Machine-learning estimates, not calculations

compound; method; work of separation per unit area [J/m^2]
orthorhombic Ta5B6(010)/fcc Pt(111); estimated r²SCAN+rVV10; 5.76